Machine-learning estimates, not calculations

Compound	Symmetry	Case	Theory	Association energy for C_Hf(+2) + Ca_Hf(0) → C_Hf–Ca_Hf(+2) [eV]
monoclinic HfO2	P21/c	C_Hf-Ca_Hf complex	estimated HSE06	1.58